Neural-network predictions for materials that may not exist.

## film of RuAl(110) on Pb-terminated PbTiO3(100) (tetragonal perovskite type)
ML-r²SCAN+rVV10 results
remark: this method failed a lab check
work of separation: 1.05 J/m²

## Zn(0001) on PtSi(011) (MnP structure)
ML-r²SCAN+rVV10 results
remark: this method failed a lab check
work of separation: 1.61 J/m²

## RuAl(110) on Al-ended Ta2AlC(0001) (211 MAX structure)
ML-r²SCAN+rVV10 results
remark: this method failed a lab check
work of separation: 4.21 J/m²

## film of Au(111) on Mo-terminated Mo3Si(001) (A15 type)
ML-r²SCAN+rVV10 results
remark: this method failed a lab check
work of separation: 3.01 J/m²

## film of Pt3Sn(111) on Ni2Si(100) (Co2Si type)
ML-r²SCAN+rVV10 results
remark: this method failed a lab check
work of separation: 3.21 J/m²

## film of Ag(001) on TaSi2(0001) (C40 type)
ML-r²SCAN+rVV10 results
remark: this method failed a lab check
work of separation: 2.32 J/m²

## film of Nb(110) on TaB(111) (CrB type)
ML-r²SCAN+rVV10 results
remark: this method failed a lab check
work of separation: 4.82 J/m²

## Ba(110) on ReB2(10−10) (rhenium diboride structure)
ML-r²SCAN+rVV10 results
remark: this method failed a lab check
work of separation: 2.51 J/m²

## film of Al(001) on RuO2(100) (rutile type)
ML-r²SCAN+rVV10 results
remark: this method failed a lab check
work of separation: 4.30 J/m²

## CuPd(110) on B-ended ReB2(0001) (rhenium diboride structure)
ML-r²SCAN+rVV10 results
remark: this method failed a lab check
work of separation: 3.03 J/m²

## film of Re(0001) on Ti-terminated Ti2AlN(0001) (211 MAX type)
ML-r²SCAN+rVV10 results
remark: this method failed a lab check
work of separation: 5.72 J/m²

## film of Ir(111) on MgF2(110) (rutile type)
ML-r²SCAN+rVV10 results
remark: this method failed a lab check
work of separation: 0.57 J/m²

## film of W(110) on PtSi(111) (MnP type)
ML-r²SCAN+rVV10 results
remark: this method failed a lab check
work of separation: 4.09 J/m²

## NiAl(110) on Ca-ended CaTiO3(010) (orthorhombic perovskite structure)
ML-r²SCAN+rVV10 results
remark: this method failed a lab check
work of separation: 1.15 J/m²

## film of Nb(110) on Ni2Si(210) (Co2Si type)
ML-r²SCAN+rVV10 results
remark: this method failed a lab check
work of separation: 4.40 J/m²

## film of Cd(0001) on LaInO3(010) (orthorhombic perovskite type)
ML-r²SCAN+rVV10 results
remark: this method failed a lab check
work of separation: 1.78 J/m²